Estimated by a model fitted to DFT

P6/mmm LaGa2(10-11) on R-3m PtCoO2(01-12) / ML-r²SCAN+rVV10 / work per unit area to separate the interface into two free surfaces 2.21 J m⁻²
P63/mcm Sc5Ge3(0001) on R-3c Al2O3(0001) / ML-r²SCAN+rVV10 (remark: this method failed a lab check: work of separation) / work per unit area to separate the interface into two free surfaces 2.4 J m⁻²
Ba(110) bonded to NaF(110) (rock salt type) / ML-r²SCAN+rVV10 (remark: this method failed a lab check: a work of adhesion's change between two substrates) / reversible work per unit area to separate the interface into two free surfaces 0.54 J m⁻²
trigonal MgI2(0001) on a tetragonal Sr4P2O(101) substrate / ML-r²SCAN+rVV10 / work per unit area to separate the interface into two free surfaces 0.33 J m⁻²
cubic SrSe(100) on a SnSe(010) [Cmcm] substrate / ML-r²SCAN+rVV10 / work per unit area to separate the interface into two free surfaces 0.55 J m⁻²
cubic Ir(111) on a tetragonal LaOCl(001) substrate / ML-r²SCAN+rVV10 (remark: this method failed a lab check: work of separation) / work per unit area to separate the interface into two free surfaces 0.64 J m⁻²
cubic YB6(110) on an orthorhombic NiB(111) substrate / ML-r²SCAN+rVV10 / work per unit area to separate the interface into two free surfaces 2.61 J m⁻²
tetragonal PdHg(101) on a monoclinic SrAl4O7(110) substrate / ML-r²SCAN+rVV10 (remark: this method failed a lab check: work of separation) / work per unit area to separate the interface into two free surfaces 0.94 J m⁻²
cubic Pb(110) on a cubic Ti2C(110) substrate / ML-r²SCAN+rVV10 / work per unit area to separate the interface into two free surfaces 2.76 J m⁻²
Pm-3m YMg(110) on R-3m RbTbSe2(10-14) / ML-r²SCAN+rVV10 (remark: this method failed a lab check: work of separation) / work per unit area to separate the interface into two free surfaces 0.93 J m⁻²
orthorhombic Ta5B6(010) on a cubic CdTe(100) substrate / ML-r²SCAN+rVV10 (remark: this method failed a lab check: work of separation) / work per unit area to separate the interface into two free surfaces 1.75 J m⁻²
cubic Pt(100) on a tetragonal Ba2CaWO6(110) substrate / ML-r²SCAN+rVV10 (remark: this method failed a lab check: work of separation) / work per unit area to separate the interface into two free surfaces 1.61 J m⁻²
hexagonal MoC(10-10) on a tetragonal Nb3B2(111) substrate / ML-r²SCAN+rVV10 / work per unit area to separate the interface into two free surfaces 5.23 J m⁻²
cubic ScAl3(111) on a monoclinic MoO2(10-1) substrate / ML-r²SCAN+rVV10 / work per unit area to separate the interface into two free surfaces 2.8 J m⁻²
orthorhombic CoGe2(201) on a trigonal GeO2(10-10) substrate / ML-r²SCAN+rVV10 (remark: this method failed a lab check: work of separation) / work per unit area to separate the interface into two free surfaces 2 J m⁻²
cubic La(110) on a cubic Ca2Ta2O7(110) substrate / ML-r²SCAN+rVV10 (remark: this method failed a lab check: work of separation) / work per unit area to separate the interface into two free surfaces 1.77 J m⁻²